# ML estimates for possibly hypothetical materials (not calculations)

ML-r2SCAN with HSE06 band edges predicts that the point defect V_O in YGePO₆ [#11] (in the growth regime where the defect forms most readily) (remark: further charges may be stable) has a formation energy with Fermi level in mid gap of 1.86 eV.

ML-r2SCAN+rVV10 gives AgMg(110) on a LiYF₄(101) substrate (remark: this method failed a lab check) a work of separation of 0.55 J/m².

ML-r2SCAN+rVV10 predicts that amorphous Al68Hf32 oxynitride with 30% N (remark: a learned potential made the glass) has a density of 5.75 g/cm³.

ML-HSE06 + SOC gives the Al₀.₁₈₇₅Ga₀.₈₁₂₅N/In₀.₁₂₅Ga₀.₈₇₅N heterojunction on GaN(101̄0) (remark: this method failed a lab check) an electron barrier from the first layer into the second of -0.50 eV.

an ML model of a dielectric-dependent hybrid + SOC gives the SrHf₀.₅Sn₀.₅O₃/BiLuO₃ heterojunction on SrTiO₃(001) (remark: this method failed a lab check) a hole barrier from the first layer into the second of -1.75 eV.

ML-DFT (r2SCAN) gives a-Al₂O₃–SrO–SiO₂ (22 mol% Al₂O₃, 42.7 mol% SrO, 35.4 mol% SiO₂) (remark: a learned potential made the glass) a formation energy of -3.17 eV/atom.

ML-DFT (r2SCAN) predicts that LaP₃O₉ (lanthanum polyphosphate) [#63] (T = 300 K) has an isotopically pure lattice thermal conductivity of 1.86 W/(m K).

ML-r2SCAN+rVV10 with HSE06 band edges predicts that orthorhombic KO(111) on a tetragonal Ba₂ZnN₂(001) substrate, lattice match 3 has a valence offset (film less substrate) of -1.87 eV.

ML-hybrid DFT (HSE06) gives Pb2OF2 [C2/m] an electronic permittivity of 3.83.

ML-r2SCAN+rVV10 gives C17H14N2O3 [P-1] a hole mass of 9.2 m_e.

an ML model of a dielectric-dependent hybrid + SOC gives the SrHfO₃/KTaO₃ heterojunction on BaSnO₃(001) (remark: this method failed a lab check) an electron barrier from the first layer into the second of -2.37 eV.

ML-DFT (r2SCAN) predicts that Li₃La₄CuO₄Te₄ [#111] has a static dielectric constant of 18.6.